Approximate values from a learned model for known or invented materials (not simulated directly)

[ML-r2SCAN] Ir3Pd2Pt [I41/amd]: E_form = 0.09 eV/atom